Machine-learning estimates, not calculations

1. monoclinic Ni₃Sn₄(100)/hexagonal InGaO₃(101̄2) interface: ML-predicted r2SCAN+rVV10 (remark: this method failed a lab check: work of separation) work of separation 1.5 J/m²
2. hexagonal NiSb(0001)/orthorhombic Ca₂SiO₄(100) interface: ML-predicted r2SCAN+rVV10 (remark: this method failed a lab check: work of separation) work of separation 1.3 J/m²
3. cubic Sr₃SnO(110)/orthorhombic Ba₂ZnSb₂(010) interface: ML-predicted r2SCAN+rVV10 (remark: this method failed a lab check: work of separation) work of separation 0.6 J/m²
4. P63/mmc Zr(0001) on P-3m1 Ge2Sb2Te5(0001): ML-predicted r2SCAN+rVV10 (remark: this method failed a lab check: work of separation) work of separation 2 J/m²
5. trigonal IrGe₄(101̄1)/tetragonal TaP(101) interface: ML-predicted r2SCAN+rVV10 work of separation 2.6 J/m²
6. pyrite-type PdAs₂(110)/tetragonal GeO₂(110) interface: ML-predicted r2SCAN+rVV10 (remark: this method failed a lab check: work of separation) work of separation 0.9 J/m²
7. trigonal SiO₂(101̄0)/rhombohedral KYS₂(101̄4) interface: ML-predicted r2SCAN+rVV10 work of separation 1.3 J/m²
8. C15 ZrW₂(100)/monoclinic Ni₃Sn₄(001) interface: ML-predicted r2SCAN+rVV10 work of separation 3.4 J/m²
9. cubic GaAs(111)B/tetragonal La₂O₂Te(101) interface: ML-predicted r2SCAN+rVV10 work of separation 1.1 J/m²
10. Sc(0001) on GaN(10−10) (wurtzite structure): ML-predicted r2SCAN+rVV10 (remark: this method failed its lab check) work of separation 3.1 J/m²
11. cubic YMg(100)/B₂₇-TiB(001) interface: ML-predicted r2SCAN+rVV10 work of separation 3.1 J/m²
12. tetragonal LaCuOS(001)/tetragonal MgAs₄(100) interface: ML-predicted r2SCAN+rVV10 work of separation 1.4 J/m²